# Estimates from a network trained on simulations for materials that may not exist

Within ML-DFT-r2SCAN, HfZrVN3 [P3112] is found to have an energy of formation of -1.7 eV/atom.
Within ML-DFT-r2SCAN, Nb5W4Mn [P4/mmm] is found to have a bulk modulus of 216 GPa.
Within ML-r2SCAN+rVV10, F-43m InSb(110) with a Pnma SrCaGe(100) overlayer (remark: this method failed a lab check) is found to have a work of separation of 1.1 J/m².
Within ML-HSE06 + spin-orbit coupling, the GaAs0.375P0.25Sb0.375/In0.125Al0.875As0.75P0.25 heterojunction on a (110) GaAs substrate (remark: this method failed a lab check) is found to have a hole barrier from the first layer into the second of 1.0 eV.
Within ML-r2SCAN+rVV10, P4/mmm CoPt(101) on I41/a CaZnF4(101) (remark: this method failed a lab check) is found to have a work of separation of 1.0 J/m².
Within an ML model of a dielectric-dependent hybrid + spin-orbit coupling, PbHfO3/YInO3 on Y0.5Bi0.5LuO3(001) (remark: this method failed a lab check) is found to have an electron barrier from the first layer into the second of 0.8 eV.
a-Ge18Si27As23Se6S26 (at.%) was studied in an ML model of a learned potential, where its density equals 3.3 g/cm³.
Within ML-DFT-r2SCAN, the (110) surface of RhIn4 [P4/mmm] is found to have a surface energy of 0.7 J/m2.
Within ML-DFT-r2SCAN, the (110) surface of ordered Mg0.5Cd0.5S [I-42d] is found to have an ionization energy of 6.6 eV.
Ni(001) bonded to CaTiO3(001) (orthorhombic perovskite structure) was studied in ML-r2SCAN+rVV10 (remark: this method failed a lab check), where its work of separation equals 1.6 J/m².
Fd-3m C(100) contacted by Fm-3m Pt(111) was studied in ML-r2SCAN+rVV10 with HSE06 band edges (remark: this method failed a lab check), where its electron barrier equals 4.3 eV.
Within ML-DFT-r2SCAN, BaSc4Si5O17 [P21/m] is found to have a static permittivity of 11.
Within ML-DFT-r2SCAN, Ni6Ir15Cu2In4 [P3m1] is found to have an estimated band gap of 0.0 eV.
K2Li2ThS6 [Cm] was studied in ML-DFT-r2SCAN, where its estimated band gap equals 2.1 eV.
Within ML-DFT-r2SCAN, Nb2Ni2In [P4/mbm] is found to have a shear modulus of 84 GPa.
Within ML-r2SCAN+rVV10, Fd-3m La2Zr2O7(110) with a P2/c InTaO4(110) overlayer (remark: this method failed a lab check) is found to have a work of separation of 1.5 J/m².